ML-r²SCAN gives Ag3CrO4F (P-43m) an optical permittivity ε_opt of 5.32.
ML-r²SCAN with HSE06's shift predicts that amorphous Si0.6Zn0.26Ca0.14O1.6 (remark: a learned potential made the glass; this method failed a lab check) has an estimated Tauc band gap of 5.00 eV.
ML-r²SCAN predicts that the (001) surface of SrLaCuSe3 (Pnma) (from the bulk band edges) has an ionisation energy of 3.25 eV.
ML-r²SCAN+rVV10 with HSE06 band edges predicts that Pnnm Pd2B(110) on C2/m Sc2Si2O7(010) (remark: this method failed a lab check) has an n-type Schottky barrier of 2.79 eV.
ML-HSE06 predicts that TlCrBr4 (Pnna, orthorhombic) has an optical permittivity ε_opt of 4.19.
ML-r²SCAN predicts that a (100)-oriented surface of Li2ThTi2O7 (Cmcm, orthorhombic) has an ionisation energy of 5.80 eV.
ML-r²SCAN+rVV10 gives paired Ge-on-S and S-on-Ge antisites in ordered GeSe1.5S0.5 (I212121, orthorhombic) (charge: 0) a swap energy ΔE_swap for two nearby atoms of 2.97 eV.
ML-r²SCAN+rVV10 predicts that P63/mmc LaSeF (0001) on top of Pnma CaSnO3 (010) (remark: this method failed a lab check) has a work of separation W_sep of 1.53 J/m^2.